Formula & Symmetry & Case & Functional & Remark & Result \\
\hline
P6$_{2}$22 NbGe$_{2}$(0001)/P4/nmm CaHCl(001) contact & - & - & ML-r2SCAN+rVV10 with HSE06 band edges & this method failed a lab check & n-type Schottky barrier height 1.6 eV \\
Ba2CaPt4In3 & P-4m2 & - & ML-r²SCAN & - & ω$_{p}$ 3.7 eV \\
GdIn$_{3}$O$_{6}$ & P2/c, No. 13 & $\mathrm{F_{O}}$ & ML-HSE06 & further charges may be stable & (+1/0) level relative to the valence band maximum 3.1 eV \\
magnesium acetylide (MgC$_{2}$) & R3, No. 146 & - & ML-r²SCAN & - & Tr(κ$_{L}$)/3 of the isotopically pure material at 300 K (BTE, r2SCAN functional) 22 W m⁻¹ K⁻¹ \\
monoclinic Li₃Pb₂USe₆ & C2/m, monoclinic & - & ML-r2SCAN+rVV10 & - & enthalpy of formation -1.2 eV per atom \\
LaV$_{3}$O$_{9}$ & P2$_{1}$/m, No. 11 & vacancy-mediated La self-diffusion, ion charge: 3, path: the easiest & ML-HSE06 on a learned potential's paths & - & diffusion energy barrier 2.4 eV \\
ZnWO4 & C2/c & - & ML-r2SCAN+U & - & enthalpy of formation -2.0 eV per atom \\
Sc$_{14.7}$Al$_{11.7}$Hf$_{11.3}$O$_{62.3}$ glass & - & - & ML-r2SCAN+rVV10 & a learned potential made the glass & elastic modulus (E) 145 GPa \\
ZnSnTeO$_{6}$ & P2/m, No. 10 & 300 K & ML-r²SCAN & - & phonon thermal conductivity of the isotopically pure crystal 7 W m⁻¹ K⁻¹ \\
Fm-3m PrH2(111) on Fd-3m Ca2Ta2O7(100) & - & - & ML-r2SCAN+rVV10 with HSE06 band edges & this method failed a lab check; 4f levels left out & n-type Schottky barrier height 0.7 eV \\
Y3AlN2 & P63/mmc & neutral Al vacancy, Al-rich & ML-r²SCAN & - & E$_{f}$ 1.7 eV \\
β-AlGaO$_{3}$/β-Ga$_{2}$O$_{3}$ heterojunction, coherently strained to (010)-oriented β-Al$_{0.75}$In$_{0.5}$Ga$_{0.75}$O$_{3}$ & - & - & an ML model of a dielectric-dependent hybrid with spin–orbit coupling & this method failed a lab check & band offset CBM(β-Ga$_{2}$O$_{3}$) − CBM(β-AlGaO$_{3}$) -1.0 eV \\
strontium plumbate (SrPbO$_{3}$) & P2$_{1}$/c, No. 14 & (100) facet, from the bulk band edges & ML-HSE06 & - & IP 6.8 eV \\
C2/m CuAl(10$\bar{1}$)/Pm$\bar{3}$m Ca$_{3}$BiN(110) contact & - & - & ML-r2SCAN+rVV10 with HSE06 band edges & this method failed a lab check & n-type Schottky barrier height 0.6 eV \\
Ti$_{3}$Tc$_{2}$O$_{10}$ & I4$_{1}$md, No. 109 & 300 K & ML-r2SCAN+U & - & phonon thermal conductivity of the isotopically pure crystal 5 W m⁻¹ K⁻¹ \\
In$_{x}$Al$_{1-x}$As (x = 0.9375)/AlAs$_{1-x}$Sb$_{x}$ (x = 0.5) heterojunction, coherently strained to (001)-oriented In$_{0.9375}$Ga$_{0.0625}$P & - & - & ML-HSE06 with spin–orbit coupling & this method failed a lab check & band offset CBM(AlAs$_{0.5}$Sb$_{0.5}$) − CBM(In$_{0.9375}$Al$_{0.0625}$As) 1.0 eV \\
Cd(0001)/ZrO$_{2}$(101) (tetragonal zirconia structure) & - & - & ML-r2SCAN+rVV10 & this method failed a lab check & work of separation 0.5 J m⁻² \\
R$\bar{3}$m PdCoO$_{2}$(01$\bar{1}$5)/P4mm PbTiO$_{3}$(210) contact & - & - & ML-r2SCAN+rVV10 with HSE06 band edges & this method failed a lab check & n-type Schottky barrier height 1.2 eV \\
Sr$_{3}$Fe$_{3}$NbHf$_{2}$O$_{14}$ & P321, No. 150 & - & ML-HSE06 & - & estimated E$_{g}$ 4.2 eV \\
Ba$_{2}$Ag$_{2}$Te$_{3}$ & C2/m, No. 12 & - & ML-r²SCAN & - & high-frequency dielectric constant ε$_{∞}$ (r2SCAN) 7.3 \\
Sr3In9Ge2 & Immm & - & ML-r²SCAN & - & electron-phonon resistivity at 300 K 45 μΩ·cm \\
amorphous Te26Ge26Se48 & - & - & ML-r2SCAN+rVV10 & a learned potential made the glass & elastic modulus (E) 17 GPa \\
NaCu$_{4}$Ag$_{3}$F$_{12}$ & Pm, No. 6 & - & ML-HSE06 & - & estimated E$_{g}$ 3.4 eV \\
C$_{9}$H$_{8}$N$_{4}$ & P2$_{1}$, No. 4 & - & ML-r²SCAN & - & enthalpy of formation 0.1 eV per atom \\
Ba$_{9}$Bi$_{2}$S$_{6}$ & P$\bar{3}$1m, No. 162 & - & ML-r²SCAN & - & ε$_{∞}$ 6.2 \\
Ir in the Al matrix (T = 500 K) & - & - & ML-r²SCAN & - & grain boundary segregation free energy -0.6 eV \\
Si$_{31.5}$Zn$_{2.7}$O$_{65.8}$ glass & - & - & ML-r²SCAN & a learned potential made the glass & total dielectric constant (electronic + ionic) 4.2 \\
β-(Al$_{x}$Ga$_{1-x}$)$_{2}$O$_{3}$ (x = 0.125)/β-Al$_{1.25}$In$_{0.25}$Ga$_{0.5}$O$_{3}$ heterojunction, coherently strained to (010)-oriented β-Al$_{0.25}$In$_{0.25}$Ga$_{1.5}$O$_{3}$ & - & - & an ML model of a dielectric-dependent hybrid with spin–orbit coupling & this method failed a lab check & band offset VBM(β-Al$_{0.25}$Ga$_{1.75}$O$_{3}$) − VBM(β-Al$_{1.25}$In$_{0.25}$Ga$_{0.5}$O$_{3}$) 0.2 eV \\
Tm$_{3}$ScAlBi$_{3}$O$_{12}$ & Cmmm, No. 65 & - & ML-r2SCAN, without spin-orbit coupling, over all directions & - & m$_{e}$* 0.5 m₀ \\
Ca(001)/AlF$_{3}$(01$\bar{1}$2) (rhombohedral trifluoride type) & - & - & ML-r2SCAN+rVV10 & this method failed a lab check & work of separation 1.3 J m⁻² \\
Cu$_{16}$Hg$_{7}$PdGe$_{8}$O$_{32}$ & P1, No. 1 & - & ML-r²SCAN & - & bulk modulus B 60 GPa \\
SrSiAsP & Cc, No. 9 & - & ML-r2SCAN and r2SCAN+rVV10 & - & low-frequency dielectric constant 16 \\